Subject: LuSiGe ML-estimated Debye θ
Hi, the value is 187 K.